Rough figures, taken from calculations and perturbed at random

approximate HSE06 predicts that the nearest-neighbour pair of the C vacancy and substitutional B on the Si site in 3C-SiC (F-43m) has a Fermi-level-dependent binding energy at the conduction band's bottom of 1.1 eV.
approximate HSE06 gives a nearest-neighbor pair of Zr on the Si site and Mg replacing a Si atom in low quartz (SiO2) a binding energy (positive if they attract) (Mg_Si(-2) + Zr_Si(0) → Mg_Si–Zr_Si(-2)) of 0.15 eV.
approximate HSE06 predicts that substitutional strontium on the hafnium sublattice paired with titanium replacing a hafnium atom in Hf0.5Zr0.5O2 in hafnia's polar orthorhombic form, with Hf and Zr in alternate (001) planes (remark: the host may rearrange around Sr_Hf–Ti_Hf(+1); a lower state of Sr_Hf–Ti_Hf(+1) may be missing; the host may rearrange around Sr_Hf(+1)) has a binding energy for Sr_Hf(+1) + Ti_Hf(0) → Sr_Hf–Ti_Hf(+1) of 0.58 eV.